1. rhombohedral S32Ti15Zr (space group #166), (20-25) face, from the bulk band edges: ML-DFT-r2SCAN ionization potential 5.98 eV
2. rhombohedral Ir8WZr3 (space group #160): ML-DFT-r2SCAN Drude plasma frequency 3.03 eV
3. Mg2NbN3 (space group C2/c), Li on Mg's site: ML-DFT-HSE06 (remark: further charges may be stable) transition level ε(0/-) measured from the VBM 0.00 eV
4. Cd(0001) on BeO(11−20) (wurtzite structure): ML-r2SCAN+rVV10 (remark: this method failed a lab check) work of separation (WoS) 0.39 J m-2
5. orthorhombic Ba3ErP3 (space group #64): ML-r2SCAN and r2SCAN+rVV10 static dielectric constant κ 18.2
6. rhombohedral Ca4CuGe6O21Y3 (space group #167): ML-DFT-r2SCAN (remark: without LO-TO splitting) highest optical phonon frequency at Γ 832 1/cm
7. HfS2 monolayer/Ag(110): ML-r2SCAN+rVV10 unrelaxed work of adhesion 0.82 J m-2
8. Sn2MgCl10 in bilayer form: ML-r2SCAN+rVV10 (remark: this method failed a lab check) interlayer separation energy 0.190 J m-2
9. amorphous Zn0.89B0.11O0.474N0.388: ML-r2SCAN+rVV10 (remark: a learned potential made the glass) mass density 5.08 g/cm3
10. junction between In0.875Al0.125As0.5625P0.4375 and AlAs (substrate: InAs(001)): ML-HSE06 + spin-orbit coupling (remark: this method failed a lab check) valence-band edge of In0.875Al0.125As0.5625P0.4375 above that of AlAs 0.05 eV
11. W3Pd/amorphous ZrO2: ML-DFT-r2SCAN (remark: a learned potential made the glass) unrelaxed W_sep 2.43 J m-2
12. orthorhombic La2Pt3 (space group #64), (041) face: ML-DFT-r2SCAN WF 2.96 eV
13. monoclinic Al2MgN4Si (space group #4): ML-HSE06+D3 enthalpy of formation -1.45 eV atom⁻¹
14. amorphous Si14Sb19S67: an ML model of a learned potential mass density 2.79 g/cm3
15. Na6Mg4Ta4Os2Pb (space group P-62m): ML-r2SCAN, from the Fermi surface ⟨ωp⟩ 2.80 eV
16. amorphous Si0.58Al0.42O0.914N0.584: ML-DFT-r2SCAN (remark: a learned potential made the glass) energy of formation (E_form) -2.19 eV atom⁻¹
17. rhombohedral CuPt (space group #166), (0001) face: ML-r2SCAN+rVV10 surface energy per unit area 1.79 J m-2
18. tetragonal Cu4Pd8Se9Si2 (space group #121): ML-DFT-r2SCAN enthalpy of formation -0.34 eV atom⁻¹
19. interface between Sn and Ga2AsP(110): ML-DFT-r2SCAN interface energy per unit area 0.54 J m-2
20. Ca2GaPO6 (space group R3): ML-DD-r2SCANH with spin-orbit coupling predicted band-gap energy 7.31 eV
21. Ca2Hf3N4 (space group R3m), (01-15) surface: ML-DFT-PBEsol WF 2.69 eV
22. hexagonal Se2Sn2Ta (space group #194): ML-DFT-r2SCAN enthalpy of formation -0.49 eV atom⁻¹
23. orthorhombic CaClO2Sb (space group #63), La at the Cl position: ML-r2SCAN with HSE06 band edges (remark: further charges may be stable) transition level ε(+/0) measured from the VBM 2.52 eV
24. orthorhombic HfLi2S3 (space group #64): ML-DFT-r2SCAN bulk modulus K 54 GPa
25. interface between La(111) and MoB(112): ML-r2SCAN+rVV10 (remark: this method failed a lab check) work of separation (WoS) 3.19 J m-2
26. orthorhombic Li2NTh (space group #62), N diffusion via vacancies, path: the easiest: ML-r2SCAN on a learned potential's paths E_mig 1.89 eV
27. orthorhombic MoSc2 (space group #62): ML-DFT-r2SCAN orientation-averaged linear expansion coefficient α(300 K) 8.5 ppm/°C
28. tetragonal Cd2SeTe (space group #122): ML-DFT-r2SCAN clamped-ion dielectric permittivity ε(∞) 7.10
29. trigonal Ca3MgO9Sb2 (space group #164), (0001) face, from the bulk band edges: ML-DFT-HSE06 ionization potential 5.40 eV
30. tetragonal Ag4Al3InO12Zn4 (space group #121), Al on the Zn site: ML-DFT-HSE06 (remark: further charges may be stable) transition level ε(+/0) measured from the VBM 1.85 eV
31. monoclinic Ag3P4S12Tl5 (space group #15), vanadium at the Ag position: an ML model of the study of a defect (r2SCAN+rVV10, against HSE06's band edges) (remark: further charges may be stable) ΔHf of the defect at EF = E_VBM + Eg/2 in its most favorable growth limit 1.64 eV
32. interface between Be2Fe and BAs(001): ML-DFT-r2SCAN interface energy per unit area 2.06 J m-2